Machine-learning estimates, not calculations

We ran estimated HSE06 on the Cu$_{i}$-La$_{Hf}$ complex in ZrHfO$_{4}$ in Pc (ordered arrangement of the alloy atoms) (remark: shallow levels aren't counted) and found that its (+/0) CTL below the CBM is 3.11 eV.

When Ga on In's site next to P on In's site in zinc-blende InP in F-43m is calculated with surrogate HSE06 (remark: shallow levels aren't counted), the (+/0) CTL below the CBM is 0.31 eV.

We ran ML-estimated HSE06 on the Na$_{B}$-Ga$_{B}$ complex in zinc-blende BN (remark: shallow levels aren't counted) and found that its (−/2−) CTL below the CBM is 3.49 eV.

When the Cr$_{i}$-Cr$_{i}$ complex in cubic diamond (C) is calculated with ML-HSE06 (remark: shallow levels aren't counted), the (+/0) CTL below the CBM is 1.86 eV.

When the Na$_{Be}$-B$_{Be}$ complex in alpha-BeO is calculated with ML-estimated HSE06 (remark: shallow levels aren't counted), the (+/0) CTL below the CBM is 8.95 eV.

When the Ca$_{La}$-As$_{La}$ complex in rhombohedral AlLaO$_{3}$ is calculated with ML-predicted HSE06 (remark: shallow levels aren't counted), the (2+/+) CTL below the CBM is 5.09 eV.

When the F$_{i}$-Cl$_{Si}$ complex in 4H-SiC in P6$_{3}$mc is calculated with ML-HSE06 (remark: shallow levels aren't counted), the (−/2−) CTL below the CBM is 0.19 eV.

We ran ML-predicted HSE06 on Be on Si's site next to Na on Si's site in alpha-quartz SiO2 in P3221 (remark: shallow levels aren't counted) and found that its (0/−) CTL below the CBM is 5.66 eV.

We ran estimated HSE06 on the S$_{Se}$-P$_{Se}$ complex in 2H-WSe$_{2}$ (remark: shallow levels aren't counted) and found that its (0/−) CTL below the CBM is 1.33 eV.

When vanadium at an interstitial site neighboring a S-for-O substitution in baddeleyite-type HfO$_{2}$ is calculated with ML-HSE06 (remark: shallow levels aren't counted), the (0/−) CTL below the CBM is 0.93 eV.

When Br on N's site next to interstitial C in wurtzite AlN in P63mc is calculated with ML-estimated HSE06 (remark: shallow levels aren't counted), the (4+/3+) CTL below the CBM is 4.66 eV.

When Zn on Al's site next to interstitial Be in alpha-Al2O3 in R-3c is calculated with ML-HSE06 (remark: shallow levels aren't counted), the (+/−) CTL below the CBM is 1.74 eV.